Machine-learning estimates, not calculations

Cmmm Nb5B6(010) on a P-3m1 tantalum hemicarbide (0001) substrate was studied in estimated r2SCAN+rVV10, where its work of separation W_sep equals 4.99 J/m².
Within estimated r2SCAN+rVV10, P42/mnm iridium oxide (110) on a P-3m1 SrMg2N2(0001) substrate (remark: this method failed a lab check: work of separation) is found to have a work of separation W_sep of 2.1 J/m².
Within estimated r2SCAN+rVV10, Pm-3m TmMg(100) on a Cmcm Zr3AlN(001) substrate is found to have a work of separation W_sep of 2.5 J/m².
Within estimated r2SCAN+rVV10, R-3m PtCoO2(0001) on an I-43d Sc4C3(100) substrate (remark: this method failed a lab check: work of separation) is found to have a work of separation W_sep of 4.26 J/m².
Within estimated r2SCAN+rVV10, Pnma BiCuS2(001) on an I4/mmm OsAl2(001) substrate is found to have a work of separation W_sep of 1.81 J/m².
Within estimated r2SCAN+rVV10, P4/mmm platinum manganese (001) on a Pm-3m ZrIr3(110) substrate is found to have a work of separation W_sep of 5.42 J/m².
Pnnm iron diphosphide (001) on a Pm-3m thallium chloride (110) substrate was studied in estimated r2SCAN+rVV10, where its work of separation W_sep equals 0.91 J/m².
P63/m Ba4Ta2O9(0001) on a P63mc gallium nitride (10-10) substrate was studied in estimated r2SCAN+rVV10, where its work of separation W_sep equals 0.94 J/m².
Within estimated r2SCAN+rVV10, Pm-3m FeNi3(110) on an I4/mcm copper dialuminide (101) substrate is found to have a work of separation W_sep of 3.77 J/m².
Pm-3m BaNbO3(100) on Ccce AuSn4(110) was studied in estimated r2SCAN+rVV10, where its work of separation W_sep equals 1.05 J/m².
Within estimated r2SCAN+rVV10, P42/mnm Ti2N(111) on Fm-3m Au(111) is found to have a work of separation W_sep of 3.45 J/m².
iron(110) bonded to calcite-structured calcium carbonate (10−14) was studied in estimated r2SCAN+rVV10 (remark: this method failed a lab check: a work of adhesion's change between two substrates), where its work of separation W_sep equals 0.94 J/m².
Within estimated r2SCAN+rVV10, Pmn21 tungsten ditelluride (001) on a F-43m copper(I) iodide (100) substrate (remark: this method failed a lab check: work of separation) is found to have a work of separation W_sep of 0.31 J/m².
Within estimated r2SCAN+rVV10, Im-3m W(100) on P3121 IrGe4(10-11) is found to have a work of separation W_sep of 4.12 J/m².
Pm-3m LaCd(100) on Fm-3m ZrB12(100) was studied in estimated r2SCAN+rVV10, where its work of separation W_sep equals 3.34 J/m².
C2/c LiTa3O8(110) on a P41212 silica(001) substrate was studied in estimated r2SCAN+rVV10, where its work of separation W_sep equals 1.93 J/m².